Approximate values from a learned model for materials that may not exist (not first-principles results).

ML-r2SCAN run on scandium manganese titanium arsenide ScMn7Ti8As8 (Pm) finished: cohesive energy = 4.4 eV/atom
ML-HSE06 with spin–orbit coupling run on interface of InGaAs (In content 43.75%) with Al0.5Ga0.5As0.3125Sb0.6875 on In0.875Al0.125As(001) finished: estimated second layer's gap = 1.2 eV
ML-r2SCAN+rVV10 run on lithium zinc indium sulfide LiZn3InS5 (C2) finished: elastic constant (C66) = 29 GPa
ML-r2SCAN+U run on KV2(P2O7)2 (P-1) finished: states at Fermi level with spin-orbit coupling = 0.14 per eV per atom
ML-r2SCAN run on CuHf2S3 (P-3m1) finished: resistivity times mean free path = 21 ×10⁻¹⁶ Ω m²
ML-r2SCAN run on AsCa2LaO6 (P21/c) finished: distance to the next conduction band = 0.1 eV
ML-r2SCAN run on scandium hafnium arsenide Sc3Hf5As8 (R-3m) finished: interband ε2 (0.75 eV) = 11
ML-r2SCAN run on Sr-Mg-Ag compound Sr2Mg2Ag (C2/c) finished: transverse sound speed = 1.7 km/s